Estimated by a model fitted to DFT

4H-SiC, Mo_Si substitution next to a Be interstitial by estimated HSE06 (remark: shallow levels aren't counted) => transition level above valence band (0/-1) 2.61 eV
HfSiO4 (I41/amd), Be on Si's site next to interstitial Co by ML-predicted HSE06 => binding energy, neutral complex from neutral partners 8.5 eV
wurtzite BeO (P63mc), 1NN complex of a vacancy left by a missing O atom with Hf on the Be sublattice by ML-estimated HSE06 (remark: shallow levels aren't counted) => transition level above valence band (-1/-2) 7.5 eV
diamond cubic Si, interstitial F next to interstitial Si by ML-predicted HSE06 (remark: shallow levels aren't counted) => thermodynamic charge transition level (+1/-1) from the valence band 0.96 eV